To the reader: each result here is what a machine-learned model estimates the named functional would give, not a calculation or measurement. Some random noise has been added.

Here the binding energy for the nearest-neighbour pair of interstitial Cu and the Se-on-P substitution in GaP (F-43m) (remark: all defects neutral) is given by surrogate HSE06 as 0.2 eV.
Estimated defect-pair binding energy for Cu at an interstitial site next to an extra Na atom between lattice sites in bulk hexagonal BN (remark: all defects neutral) (surrogate HSE06): about 1.7 eV.
The surrogate HSE06 data give the binding energy for α-Al2O3 with the F-on-O substitution sitting right next to one Se atom in place of a host O atom (remark: all defects neutral) as 0.2 eV.
Checked the surrogate HSE06 pairwise binding energy for an adsorbed W atom taken up by the V_Mo defect in monolayer MoSe2 (remark: all defects neutral) and got 6.4 eV.
For an interstitial Li atom next to substitutional F on the O site in cuprite Cu2O, the binding energy (separated minus paired, all defects neutral) expected from surrogate HSE06 is 2.5 eV.
Within surrogate HSE06, the pair binding strength (energy by which the neutral pair lies below its separate neutral constituents) for the first-neighbour pair formed by one As atom in place of a host La atom and an extra vanadium atom between lattice sites in LaAlO3 (R-3c) comes to 4.02 eV.
